Learned estimates of DFT results for possibly hypothetical materials.

AlP–InxGa1−xP (x = 0.5) heterointerface, pseudomorphic on In0.3125Ga0.6875P(110)
functional: ML-HSE06+SOC
remark: this method failed a lab check
conduction band step from the first layer to the second layer: 0.38 eV

Si0.9375Sn0.0625/Ge on Si0.84375Ge0.15625(001)
functional: ML-HSE06+SOC
remark: this method failed a lab check
conduction band step from the first layer to the second layer: 0.42 eV

In0.75Al0.25Sb/In0.8125Ga0.1875Sb on InP(001)
functional: ML-HSE06+SOC
remark: this method failed a lab check
conduction band step from the first layer to the second layer: -0.21 eV

MgSe–InxAl1−xP (x = 0.75) heterointerface, pseudomorphic on InP(001)
functional: ML-HSE06+SOC
remark: this method failed a lab check
conduction band step from the first layer to the second layer: -0.42 eV

InSb/GaP0.125Sb0.875 on InP(001)
functional: ML-HSE06+SOC
remark: this method failed a lab check
conduction band step from the first layer to the second layer: 0.44 eV

InAs1−xPx (x = 0.9375)–CdS1−xTex (x = 0.375) heterointerface, pseudomorphic on GaSb(001)
functional: ML-HSE06+SOC
remark: this method failed a lab check
conduction band step from the first layer to the second layer: 0.09 eV

InP1−xSbx (x = 0.3125)–AlAs1−xSbx (x = 0.875) heterointerface, pseudomorphic on Al0.25Ga0.75Sb(001)
functional: ML-HSE06+SOC
remark: this method failed a lab check
conduction band step from the first layer to the second layer: 0.97 eV

MgSe–Al0.625Ga0.375As0.6875Sb0.3125 heterointerface, pseudomorphic on InP(001)
functional: ML-HSE06+SOC
remark: this method failed a lab check
conduction band step from the first layer to the second layer: 0.05 eV

AlxGa1−xAs (x = 0.1875)–MgTe heterointerface, pseudomorphic on InP(001)
functional: ML-HSE06+SOC
remark: this method failed a lab check
conduction band step from the first layer to the second layer: 0.91 eV

GaAs–CdSe heterointerface, pseudomorphic on GaSb(001)
functional: ML-HSE06+SOC
remark: this method failed a lab check
conduction band step from the first layer to the second layer: 0.05 eV

InxGa1−xAs (x = 0.875)–AlAs1−xSbx (x = 0.6875) heterointerface, pseudomorphic on In0.0625Ga0.9375Sb(001)
functional: ML-HSE06+SOC
remark: this method failed a lab check
conduction band step from the first layer to the second layer: 1.18 eV

AlAs1−xSbx (x = 0.1875)–Al0.25Ga0.75As0.5P0.5 heterointerface, pseudomorphic on GaAs(001)
functional: ML-HSE06+SOC
remark: this method failed a lab check
conduction band step from the first layer to the second layer: 0.20 eV